Calculated results with some random noise added

formula  space group  case  method  remark  result
aluminum nitride (AlN)  -  platinum hopping between interstitial positions, q = 0  approximate DFT (r2SCAN)  -  migration energy in the (0 0 1) plane 1.22 eV
diamond-cubic C  -  manganese hopping between interstitial positions, q = 0, unpaired electrons: 1  approximate DFT (r2SCAN)  If the spin changes on the way, to 3 unpaired electrons, the barrier in r2SCAN could be as low as 1.38 eV; If the spin changes on the way, to 3 unpaired electrons, the barrier in HSE06 could be as low as 0.82 eV  3D migration barrier 1.78 eV
Ni  Fm-3m  W migration by the vacancy mechanism, fcc, on Ni's site, paired with a vacancy of Ni  approximate DFT (r2SCAN)  -  3D migration barrier 1.38 eV
corundum Al2O3  -  V_Al-mediated Ca_Al diffusion, q = -4  approximate hybrid DFT (HSE06)  2 of the search's elastic bands or relaxations gave no result, which could hide a lower path; The guest and the vacancy have formal charges of one sign, so they may repel, and be kept together only by the definition  migration energy in the (0 0 1) plane 2.71 eV
bixbyite O3Y2  -  V_Y-mediated Ga_Y diffusion, q = -3  approximate DFT (r2SCAN)  -  3D migration barrier 2 eV
zinc-blende AsB  -  silver hopping between interstitial positions, q = +1  approximate hybrid DFT (HSE06)  -  3D migration barrier 0.82 eV
polar orthorhombic HfO2  -  palladium hopping between interstitial positions, q = 0  approximate DFT (r2SCAN)  -  energy barrier for migration along [0 0 1] 1.21 eV
Si  -  V_Si-mediated Se_Si diffusion, q = 0, unpaired electrons: 2  approximate DFT (r2SCAN)  If the spin changes on the way, to 0 unpaired electrons, the barrier in r2SCAN could be as low as 2.00 eV; If the spin changes on the way, to 0 unpaired electrons, the barrier in HSE06 could be as low as 2.01 eV  3D migration barrier 2.47 eV